Surrogate-model predictions for real and hypothetical materials:

[ML-r2SCAN meta-GGA] Ag2InBS4 [I-4]: total infrared intensity = 2816 km/mol
[ML-r2SCAN shifted to the HSE06 gap] potassium aluminum hydride (K2AlH5) [P4/mmm]: direct-transition absorption onset at α = 10 × 10⁴ cm⁻¹ = 5.4 eV
[ML-r2SCAN+rVV10] GeTe2 [I-42d]: constant-volume specific heat capacity at 298 K = 0.22 J g⁻¹ K⁻¹
[ML-r2SCAN meta-GGA] Y8IrTe3S3 [R-3m]: ε2 at 1 eV excluding the intraband (Drude) term = 20
[ML-r2SCAN meta-GGA] intermetallic BaAu2Zn2Ga2 [R-3m]: transverse elastic wave velocity vt = 1.5 km s⁻¹
[ML-r2SCAN+U] copper zinc plutonium oxide (CuZnPu2O8) [Cmmm]: CB1–CB2 separation within the CBM spin channel = 0.2 eV
[ML-r2SCAN+rVV10] Al2InAsSe2 [P2_1/c], at T = 300 K: phonon thermal conductivity (κph) = 1.6 W/m·K
[ML-r2SCAN+rVV10 shifted to the HSE06 gap] C14H14Br2Na2O5 [Pc]: α_direct at λ = 589 nm = 0 per μm